In place of calculations or measurements, all entries below give a machine-learned model's estimate of what the named method would yield. Some random noise has been added.

Based on ML-predicted r2SCAN, the interface segregation energy (referenced to the dopant inside the semiconductor, negative if the best interface site attracts it) for O at an interstitial site at the junction of Ti3Pt5 and Si(110) (remark: an idealized interface) is estimated at about -0.6 eV.
We report the ML-predicted r2SCAN segregation energy per dopant atom for a single Nb interstitial at the interface of V3Si (A15) on Si(110) (remark: an idealized interface) as -2.1 eV.
Evaluating the interface segregation energy for the Fe interstitial placed at the amorphous Ba0.8La0.2O1.1-on-Si(001) interface (remark: an idealized interface; a learned potential made the glass) with ML-predicted r2SCAN gives 0.3 eV.
The dopant segregation energy (best interface site relative to the semiconductor interior, negative if the interface is preferred) that ML-predicted r2SCAN assigns to interstitial Na located at the Si(111)/V3Ge boundary (remark: an idealized interface) is -0.82 eV.
The segregation energy (dopant energy at the best interface site minus that inside the semiconductor) obtained with ML-predicted r2SCAN for the As-on-Si substitution placed at the Ta2AlC-on-Si(001) interface (remark: an idealized interface) is -0.6 eV.
For B on a host lattice site at the interface of Pb (fcc) on Si(111) (remark: an idealized interface), the ML-predicted r2SCAN interfacial dopant segregation energy is -0.2 eV.
The minimum segregation energy (interface minus semiconductor interior, at the most favourable site) for Zn at an interstitial site at the interface that Si(111) forms with LaGe (remark: an idealized interface), according to ML-predicted r2SCAN, is -2.23 eV.
Applied to N at a site normally held by Ge at the PdCu (relaxed from COD 9008813)/Ge(001) interface (remark: an idealized interface), ML-predicted r2SCAN gives the segregation energy as about -1.7 eV.
The interfacial segregation energy obtained with ML-predicted r2SCAN for an interface between RhBi and Si(001) containing substitutional C on the Si site (remark: an idealized interface) is 0.0 eV.
Within the ML-predicted r2SCAN approximation, the energy of segregation (dopant at the optimal interface site minus dopant in the semiconductor) for the amorphous Sc0.9Hf0.1O1.55/Si(001) interface with Se on the Si sublattice (remark: an idealized interface; a learned potential made the glass) takes the value about -1.5 eV.
In ML-predicted r2SCAN, the segregation energy (negative when the best interface site is more stable than a site inside the semiconductor) associated with the Ru_i defect at the interface of SiGe(110) with an overlayer of ErZn12 (relaxed from COD 1524775) (remark: an idealized interface) is about -2.2 eV.
Within ML-predicted r2SCAN, the segregation energy (dopant energy at the best interface site minus that inside the semiconductor) for an extra Pt atom between lattice sites at the junction of OsB2 and Ge(001) (remark: an idealized interface) comes to -1.7 eV.
For Mg at a site normally held by Si at the LaSi/SiGe(001) interface (remark: an idealized interface), the ML-predicted r2SCAN solute segregation energy (energy with the dopant at its preferred interface site less that with it in the semiconductor) is -1.62 eV.
The ML-predicted r2SCAN number for the solute segregation energy (energy with the dopant at its preferred interface site less that with it in the semiconductor) of a substitutional N atom at the junction of VSi2 and Si(110) (remark: an idealized interface) is about -2.7 eV.
